Rough figures, taken from calculations and perturbed at random.

In the case of C for Si in plane 3 (site 2, with 4 Si as neighbours) at a contact of amorphous Ti0.50Si0.50 on Si, sample 26, the segregation energy relative to the bulk from approximate r²SCAN (Ansatz, unrelaxed, k points: 4) is about 0.06 eV.
For the S-doped a-Ti₀.₅₀Si₀.₅₀/Si contact (wide-cell sample 8, dopant on Si site 6 in plane 4, with 4 Si neighbors), the approximate r²SCAN (VASP, relaxed, force limit: 0.01) segregation energy relative to the bulk is about -1.61 eV.
The metastable transition level (3+/4+) below E_c obtained with approximate HSE for a nitrogen–strontium defect pair (N_O–Sr_Hf) in polar orthorhombic HfO₂ (No. 29) (remark: the host may rearrange around N_O–Sr_Hf(+3)) is 6.10 eV.
For a calcium–nitrogen defect pair (Ca_Zr–N_O) in monoclinic ZrO₂, the approximate PBE0 triple donor level (2+/3+) above E_v is 1.55 eV.
The approximate HSE acceptor level (1-/0) above E_v for a chlorine–hydrogen defect pair (Cl_O–Hᵢ) in monoclinic ZrO₂ is 5.3 eV.
Q: What is the approximate r²SCAN ΔE_seg (In₀.₅Ga₀.₅P bulk → interface) for an interfacial Ge impurity occupying the Al, Ga or In site in the In₀.₅Al₀.₅P-on-In₀.₅Ga₀.₅P(001) heterostructure (0.78×10¹⁴ per cm²)? A: 0.01 eV.
Result for a missing molybdenum atom (v_Mo) in 2H-MoS₂ (remark: v_Mo(-3) may not be converged), approximate HSE level, triple acceptor level (3-/2-) below E_c: about -0.26 eV.
Next is a lanthanum–titanium defect pair (La_Hf–Ti_Hf) in monoclinic Hf1 O4 Zr1 (No. 7, an ordered alloy) (remark: the host may rearrange around La_Hf–Ti_Hf(+2); the host may rearrange around La_Hf(+2); the host may rearrange around Ti_Hf(+2)), where approximate HSE puts the binding energy E_b (positive = bound) for Fermi level at the host's own trapped hole's level at -0.12 eV.
